## KCl5 [Cm], (100) surface
ML-r²SCAN+rVV10 results
valence band maximum below the vacuum level: 6.91 eV

## Hf3SiO8 [Immm], (001) slab
ML-DFT (r2SCAN) results
valence band maximum below the vacuum level: 7.62 eV

## Na3Ga2N3 [P63mc], (10-10) slab
ML-DFT (r2SCAN) results
valence band maximum below the vacuum level: 2.42 eV

## ZrO2 [I41/amd], (101) slab
ML-DFT (r2SCAN) results
valence band maximum below the vacuum level: 7.47 eV

## Hg2O [P3121], (01-11) surface
ML-DFT (r2SCAN) results
valence band maximum below the vacuum level: 5.70 eV

## Na2CaO2 [I-42d], (101) slab
ML-r²SCAN+rVV10 results
valence band maximum below the vacuum level: 3.23 eV

## Ag8TiS6 [Pna21], (010) surface
ML-r²SCAN+rVV10 results
valence band maximum below the vacuum level: 5.87 eV

## Bi11SbF36 [C2], (001) slab
ML-DFT-PBEsol results
valence band maximum below the vacuum level: 7.60 eV

## TlIn3(BO3)4 [R-3c], (21-31) slab
ML-DFT (r2SCAN) results
valence band maximum below the vacuum level: 6.81 eV

## Ba2PtO3 [Immm], (121) slab
ML-DFT (r2SCAN) results
valence band maximum below the vacuum level: 3.01 eV

## Ba2AlRuO6 [R-3m], (11-20) slab
ML-DFT (r2SCAN) results
valence band maximum below the vacuum level: 5.14 eV

## Ag3NbS4 [P-43m], (100) slab
ML-DFT (r2SCAN) results
valence band maximum below the vacuum level: 4.55 eV

## CaGe2N2 [R-3m], (01-15) slab
ML-DFT (r2SCAN) results
valence band maximum below the vacuum level: 3.66 eV

## YBeBO4 [I-4], (110) slab
ML-DFT (r2SCAN) results
valence band maximum below the vacuum level: 6.36 eV

## SrPrCuSe3 [Pnma], (031) slab
ML-r²SCAN+D4 results
remark: 4f levels left out
valence band maximum below the vacuum level: 4.72 eV

## Sc2WO6 [Pbcn], (111) slab
ML-DFT (r2SCAN) results
valence band maximum below the vacuum level: 7.09 eV

## MgCdAs8 [P-1], (001) surface
ML-r²SCAN+rVV10 results
valence band maximum below the vacuum level: 4.51 eV

## K3BTe3 [I-43m], (100) slab
ML-DFT (r2SCAN) results
valence band maximum below the vacuum level: 4.05 eV

## Na2PtO3 [C2/c], (001) surface
ML-DFT (r2SCAN) results
valence band maximum below the vacuum level: 1.83 eV

## Nd6MoO12 [R-3], (0001) slab
ML-DFT (r2SCAN) results
remark: 4f levels left out
valence band maximum below the vacuum level: 5.74 eV

## NiSc2O4 [Pnma], (121) surface
ML-r²SCAN+U results
valence band maximum below the vacuum level: 5.69 eV

## AuCrS2 [R-3m], (01-12) slab
ML-r²SCAN+rVV10 results
valence band maximum below the vacuum level: 5.76 eV

## Bi5O7Br [Cmce], (201) slab
ML-DFT (r2SCAN) results
valence band maximum below the vacuum level: 5.62 eV

## LuInO3 [P63cm], (11-20) surface
ML-DFT (r2SCAN) results
valence band maximum below the vacuum level: 5.96 eV